Machine-learning estimates, not calculations

| compound | theory | interface separation energy [J m-2] |
|---|---|---|
| Mo3Ge(100)/LiPb(10-11) junction | surrogate r²SCAN+rVV10 | 2.4 |
| Li3Sb(110)/KO(010) junction | surrogate r²SCAN+rVV10 | 0.5 |